Ba18H27C5N10Cl3O13 (space group #2) by ML-r²SCAN+rVV10 → valence-band hole effective mass 15 m0
LiCeTe4 (space group #125) by ML-r²SCAN+rVV10 → valence-band hole effective mass 1.6 m0
RbSrBi3Te4Br14 (space group #4) by ML-r²SCAN+rVV10 → valence-band hole effective mass 4 m0
Ge4TeSe3S4 (space group #7) by ML-r²SCAN+rVV10, averaged at 300 K → direction-averaged hole mass 1.9 m0